Machine-learning estimates:

| Compound | Theory | Remark | Schottky barrier Φ_p [eV] |
|---|---|---|---|
| ZnO(0001) covered by Ag3Sn | ML-r2SCAN with HSE06 band edges | this method failed a lab check | 2.71 |